Compound & Space group & Theory & Density [g/cm³] \\
\hline
cubic MoN₉ & Pm3̄m, cubic & ML-r²SCAN & 1.77 \\